Estimated by a model fitted to DFT

crystal; method; remark; W_sep [J/m2]
ZrNi3(10-11) on Pa(101); surrogate r2SCAN+rVV10; -; 5.35
Pd(100) on CuRhO2(01-12); surrogate r2SCAN+rVV10; this method failed a lab check: work of separation; 2.3
R-3m PdCoO2(01-15) on Pnma TaVO5(101); surrogate r2SCAN+rVV10; this method failed a lab check: work of separation; 1.37
NiSb2(101) on Hf2Si(001); surrogate r2SCAN+rVV10; -; 3.53
RuS2(100) on MgSe(100); surrogate r2SCAN+rVV10; -; 1.16
SrPd5(10-10) on Bi(0001); surrogate r2SCAN+rVV10; -; 2.11
I4/mcm Zr2Ni(101) on P63/mmc PtSb(10-11); surrogate r2SCAN+rVV10; -; 3.81
CrO2(100) on YAg(111); surrogate r2SCAN+rVV10; -; 3.8